Learned estimates of DFT results for possibly hypothetical materials:

Sr0.5Pb0.5Zr0.75Ti0.25O3/Ca0.5Pb0.5ZrO3 heterojunction on Ba0.5Ca0.5SnO3(001) by an ML model of a dielectric-dependent hybrid+SOC (remark: this method failed a lab check) → conduction-band offset (second layer minus the first layer) 1.06 eV
Si0.9375Sn0.0625/Si0.625Ge0.375 on Si0.75Ge0.25(001) by ML-HSE06+SOC (remark: this method failed a lab check) → conduction-band offset (second layer minus the first layer) 0.16 eV